Task: estimate the ML-r²SCAN+rVV10 result for Rb2AgSbS4 (space group P21/c).
Answer: hole mass 2.02 m_e

Task: estimate the ML-r²SCAN result for Zr3HfCs2N2O6 (space group P21).
Answer: hole mass 2.78 m_e

Q: What does ML-r²SCAN give for GaHgIO6 (space group P-1)?
A: The hole mass is 2.69 m_e.

Task: estimate the ML-r²SCAN+rVV10 result for In2Se5 (space group I4/m).
Answer: hole mass 0.90 m_e

Q: What does ML-r²SCAN+rVV10 give for K2RbClF2 (space group P21/m)?
A: The hole mass is 6.3 m_e.

Task: estimate the ML-r²SCAN result for NbRhMg2O6 (space group P21/c).
Answer: hole mass 3.3 m_e

Q: What does ML-r²SCAN give for Hg6N3HBr2 (space group I-42m)?
A: The hole mass is 1.30 m_e.

Q: What does ML-r²SCAN+U give for MoMg2O4 (space group Fd-3m)?
A: The hole mass is 5.5 m_e.

Task: estimate the ML-r²SCAN result for IrMo2BiO9 (space group C2/c).
Answer: hole mass 2.45 m_e

Q: What does ML-r²SCAN+rVV10 give for CaSiP2 (space group I-42d)?
A: The hole mass is 0.45 m_e.

Q: What does ML-r²SCAN give for PtKAtO6 (space group P312)?
A: The hole mass is 5.6 m_e.

Task: estimate the ML-r²SCAN+rVV10 result for Ca3Te2S (space group P-3m1).
Answer: hole mass 0.62 m_e

Task: estimate the ML-r²SCAN+rVV10 result for C11H8O3 (space group C2/c).
Answer: hole mass 6.5 m_e

Q: What does ML-r²SCAN+U give for WPb2F8 (space group C2/m)?
A: The hole mass is 10.6 m_e.

Q: What does ML-r²SCAN give for CuTl2P2O7 (space group P-421m)?
A: The hole mass is 5.2 m_e.

Task: estimate the ML-r²SCAN+rVV10 result for Ge20H20F4O8 (space group P-1).
Answer: hole mass 1.28 m_e